Estimates, from a fitted model

# ML-estimated formation enthalpy [eV/atom]; ML-estimated point of fusion [kelvins]; ML-estimated room-temperature thermal conductivity [W/(m K)]
In2 O5 Si1: -2.4 2000 6.0
Gd2Na0.288Tl0.012O2.92: -3.6 2200 2.00
NiSn2O5: -1.8 2000 11.3
Ga3 I12 P1: -0.46 470 0.67
LaCu3: -0.15 1100 19.3
Ba1 O11 Ru1 S2 Ti1: -2.1 1200 1.81
Ge2.95Si0.05Os2: -0.15 1600 4.56
CoRuO3: -1.2 1500 8.2
As1 Cs3 K3 Sb1: -0.53 870 0.493
Br1 Fe1 O1 (P4/nmm): -1.3 1000 6.9
Al3 Br17 Si2: -1.2 350 0.67
TiGa2Si: -0.44 1400 33.2
Eu2 O1 Se2: -2.5 1700 1.56
H4O4NF: -0.55 300 1.28
Mn1 Si6: -0.10 1300 9.3
I4 La2 Se1: -1.9 1100 0.63